Properties predicted by machine learning:

SrHf2S4 (Cmcm); ML-r2SCAN meta-GGA; reflectivity at the dip: 18 %